tetragonal Au4Ni3Cu (I4/mmm)
functional: ML-r2SCAN
density of states at the Fermi level: 0.678 per eV per atom

tetragonal Fe3La4Sr2Se2 (I4/mmm)
functional: ML-r²SCAN+rVV10
density of states at the Fermi level: 0.525 per eV per atom

CrSnBi (Fddd)
functional: ML-r2SCAN
density of states at the Fermi level: 0.500 per eV per atom

Ba3In7MoPd3Pt7 (I-4m2)
functional: ML-r2SCAN
density of states at the Fermi level: 0.473 per eV per atom